Properties predicted by machine learning for possibly hypothetical materials

ML-r2SCAN with HSE06's shift gives amorphous Ti11P9Te48S32 (remark: a learned potential made the glass; this method failed a lab check) an estimated Tauc-plot optical bandgap of 0.80 eV.